Surrogate-model predictions

diamond (C), C interstitial beside substitutional K on the C sublattice; surrogate HSE06; binding energy (positive if they attract) (K_C(0) + C_i(0) → K_C–C_i(0)): 5.22 eV
ZrSiO4 in I41/amd, interstitial C directly beside Sn on the Si sublattice; surrogate HSE06; binding energy (positive if they attract) (Fermi level at mid-gap): 0.45 eV
wurtzite GaN, 1NN complex of an interstitial Ni atom with one F atom in place of a host N atom; surrogate HSE06; pair binding energy (F_N(+2) + Ni_i(+1) → F_N–Ni_i(+3)): -1.18 eV
rock-salt MgO, Y on Mg's site next to a vacancy of O; ML-HSE06; complex binding energy, Y_Mg(+1) + v_O(0) → Y_Mg–v_O(+1): 0.19 eV
α-quartz SiO2, single P atom replacing Si in the first coordination shell of Cd substituting for Si; ML-HSE06; binding energy of the pair in charge state 0: 1.67 eV
theta-Al2O3 in C2/m, nearest-neighbour configuration of Mo on the Al sublattice and the K_i defect; estimated HSE06; fixed-charge binding energy (q = +2): -0.37 eV
rutile SnO2, Te_O substitutional defect and S occupying one O site on neighbouring sites; ML-estimated HSE06; reaction energy gain for S_O(+2) + Te_O(0) → S_O–Te_O(+2): 1.18 eV
In0.5Ga0.5As, with In and Ga in alternate (001) planes (the real alloy is mostly random), first-neighbour pair formed by the Cl_As substitutional defect and Ag occupying one Ga site; ML-estimated HSE06; energy gain upon Ag_Ga(-2) + Cl_As(+2) → Ag_Ga–Cl_As(0): 1.74 eV
wurtzite AlN, gallium atom occupying a nitrogen site next to a K_i interstitial; estimated HSE06; stabilization energy of the pair in Ga_N(+4) + K_i(+1) → Ga_N–K_i(+5): -1.25 eV
hexagonal La2O3, Re_La substitutional defect as a nearest neighbour of a single Si atom replacing O; ML-estimated HSE06; reaction energy gain for Re_La(+2) + Si_O(+6) → Re_La–Si_O(+8): -0.46 eV
beta-Si3N4, complex of lanthanum on the silicon site and a vacant silicon site; ML-HSE06; binding energy at E_F = the valence band's top: 3.58 eV
monoclinic ZrO2, S_O-W_Zr complex; surrogate HSE06; binding energy (positive if they attract) (between neutral defects): 0.49 eV
diamond-cubic Ge, Ag on the Ge sublattice adjacent to substitutional In on the Ge site; ML-predicted HSE06; binding energy, neutral complex from neutral partners: 0.79 eV
2H-WSe2, one Sc atom in place of a host W atom paired with one O atom in place of a host Se atom at nearest-neighbour distance; ML-estimated HSE06; neutral complex dissociation energy: 0.74 eV
alpha-CaF2, nearest-neighbor pair of a Li interstitial and a Ca vacancy; ML-predicted HSE06; reaction energy gain for v_Ca(-2) + Li_i(+1) → v_Ca–Li_i(-1): 2.2 eV
4H-SiC in P63mc, Mg-on-Si substitution next to S at a site normally held by C; ML-predicted HSE06; binding energy (positive if they attract) (between neutral defects): 6.18 eV